Surrogate-model predictions

ZrSiO$_4$(100) (I4$_1$/amd) covered by SrGa$_4$(103) (I4/mmm) by estimated r2SCAN+rVV10 (remark: this method failed a lab check: work of separation) → interfacial work of separation 0.74 J m-2
Nb$_2$C(100) (Pnma) covered by LaZn$_5$(11$\bar{2}$1) (P6/mmm) by estimated r2SCAN+rVV10 → interfacial work of separation 3.48 J m-2
Bi$_2$Se$_3$(0001) (R$\bar{3}$m) covered by Co$_2$AlSi$_2$(01$\bar{1}$1) (P$\bar{3}$m1) by estimated r2SCAN+rVV10 (remark: this method failed a lab check: work of separation) → interfacial work of separation 0.67 J m-2
HfRu(110) (Pm$\bar{3}$m) covered by DyH$_2$(110) (Fm$\bar{3}$m) by estimated r2SCAN+rVV10 → interfacial work of separation 2.24 J m-2
Fe$_3$C(010) (Pnma) covered by NbGe$_2$(10$\bar{1}$0) (P6$_2$22) by estimated r2SCAN+rVV10 → interfacial work of separation 3.72 J m-2
FeP$_2$(101) (Pnnm) covered by Pb$_2$ZrTiO$_6$(110) (I4mm) [perovskite (100)] by estimated r2SCAN+rVV10 → interfacial work of separation 1.74 J m-2
Ti$_2$AlN(0001) (P6$_3$/mmc) covered by VN(100) (Fm$\bar{3}$m) by estimated r2SCAN+rVV10 → interfacial work of separation 4.23 J m-2
AlGaN$_2$(100) (Pmc2$_1$) [wurtzite (11-20)] covered by MgPdF$_6$(01$\bar{1}$2) (R$\bar{3}$) by estimated r2SCAN+rVV10 → interfacial work of separation 2.5 J m-2